ML estimates (not simulated directly).

Se₃₄S₆₆ glass (at.%) by ML-r2SCAN+rVV10 (remark: a learned potential made the glass) => Young's modulus 10.6 GPa